Estimates, from a fitted model

# ML-estimated fusion temperature [K]
Ce26Al8In9, 1228
Cs3PrBr6, 1035
Cs8SnO6 (R-3, rhombohedral), 922
HgAsAu, 729
C4S11N10, 362
Br3N, 249
AlGe3H9Cl6, 298
Ta6I11, 1114